Surrogate-model predictions

Rh [Fm-3m], indium migration by the vacancy mechanism, fcc, on Rh's site, paired with a vacancy of Rh by surrogate r2SCAN -> hopping barrier for long-range diffusion 2.01 eV
GeO2, La interstitial in the +3 charge state, rutile by ML-r2SCAN -> migration barrier 2.26 eV
SnO2 [P42/mnm], interstitial Sc diffusion, rutile, charge +3 by ML-estimated r2SCAN -> migration enthalpy 0.53 eV
TiO2, +1 state of Ni in interstitial configuration, rutile by estimated r2SCAN -> migration energy 0.44 eV
Al2O3 [C2/m], P in interstitial configuration with charge +1, θ-phase by ML-r2SCAN -> energy barrier for diffusion (excluding formation) 0.69 eV
litharge-type SnO, interstitial Mo atom, q = +4 by estimated r2SCAN -> migration barrier 1.09 eV
polar orthorhombic HfO2, Ru interstitial in charge state +1 by ML-predicted r2SCAN -> activation energy for migration 2.5 eV
ZnSe, 0 state of Si_Se with a neighbouring V_Se, zinc-blende by surrogate HSE06 -> energy barrier for diffusion (excluding formation) 1.91 eV
BeO [P63mc], migration of interstitial Mo, wurtzite, charge 0 by ML-estimated r2SCAN -> kinetic barrier to long-range diffusion 1.74 eV
AlAs [F-43m], P_As + V_As complex in the +1 charge state, zinc-blende by ML-r2SCAN -> migration barrier 2.5 eV
ZrO2, W in interstitial configuration with charge +6, tetragonal by ML-r2SCAN -> long-range migration barrier 3.12 eV
Y3Al5O12 [Ia-3d], Be atom at an interstitial site with charge +2, garnet by ML-r2SCAN -> activation energy for migration 0.9 eV
SiGe [F-43m], migration of interstitial Cu, ordered zinc-blende, charge -1 by ML-estimated r2SCAN -> activation energy for migration 0.81 eV
Ge, 0 state of Pd_Ge with a neighbouring V_Ge, diamond-cubic by ML-estimated r2SCAN -> hopping barrier for long-range diffusion 0.94 eV
rhombohedral lithium tantalate, diffusion of interstitial vanadium, q=+2 by ML-estimated r2SCAN -> migration barrier 2.14 eV
Y2O3, B_i carrying total charge -1, bixbyite by estimated r2SCAN -> kinetic barrier to long-range diffusion 1.54 eV
CdTe [F-43m], interstitial Sn with charge +1, zinc-blende by estimated r2SCAN -> diffusion barrier 0.75 eV
3C-SiC, W_int carrying total charge +2 by surrogate r2SCAN -> diffusion barrier 1.9 eV
BAs [F-43m], vacancy-mediated Nb diffusion, zinc-blende, on B's site, paired with a vacancy of B, charge -1 by ML-r2SCAN -> migration energy 3.85 eV
zinc-blende ZnS, F_i, q = -1 by ML-estimated r2SCAN -> migration barrier 1.24 eV
bcc W, La_W–V_W complex by ML-estimated r2SCAN -> diffusion barrier 2.26 eV
WSe2 [P63/mmc], Ga atom at an interstitial site with charge +3, bulk 2H by ML-predicted r2SCAN -> long-range migration barrier 1.18 eV
Ga2O3, interstitially diffusing Pd with charge +1, β-phase by ML-predicted HSE06 -> energy barrier for diffusion (excluding formation) 0.3 eV
GaP [F-43m], interstitial Ta carrying total charge +2, zinc-blende by ML-estimated r2SCAN -> hopping barrier for long-range diffusion 1.83 eV